# A fitted model's guesses for known or invented materials (not calculations)

- hexagonal Tl$_{4}$Au$_{6}$Se$_{5}$ (10$\bar{1}$0) (P$\bar{6}$2c), from the bulk band edges: ML-r²SCAN ionization potential 4.95 eV
- orthorhombic KNaP$_{3}$ (012) (Fmmm), from the bulk band edges: ML-HSE06 ionization potential 3.46 eV
- (116) Sr2NdCu2TaO8 surface (I4/mcm), from the bulk band edges: ML-HSE06 (remark: 4f levels left out) ionization potential 6.36 eV
- orthorhombic rubidium phosphate (011) (Pnma), from the bulk band edges: ML-HSE06 ionization potential 4.84 eV
- orthorhombic chromium(II) fluoride (021) (Pbca), from the bulk band edges: ML-r²SCAN ionization potential 5.20 eV
- hexagonal GeSe$_{2}$O$_{7}$ (11$\bar{2}$3) (P6$_{3}$/m), from the bulk band edges: ML-HSE06 ionization potential 9.73 eV
- Sn3N4 (Fd-3m), (210) surface, from the bulk band edges: ML-r²SCAN ionization potential 6.11 eV
- orthorhombic AgScSnS$_{3}$ (131) (Cmcm), from the bulk band edges: ML-HSE06 ionization potential 5.46 eV
- monoclinic Ba$_{2}$YbSbO$_{6}$ (010) (P2$_{1}$/c), from the bulk band edges: ML-r²SCAN ionization potential 5.78 eV
- tetragonal DyZnSbO (001) (P4/nmm), from the bulk band edges: ML-r²SCAN (remark: 4f levels left out) ionization potential 4.57 eV
- Bi2S3 (Pnma), (201) surface, from the bulk band edges: ML-HSE06 ionization potential 6.10 eV
- monoclinic HfMn$_{2}$O$_{6}$ (001) (C2/m), from the bulk band edges: ML-HSE06 ionization potential 7.99 eV